ML-r²SCAN gives one chromium and one palladium atom with their lattice sites swapped in CrPd2 in Immm (charge: 0) a formation energy of a close antisite pair of 0.48 eV.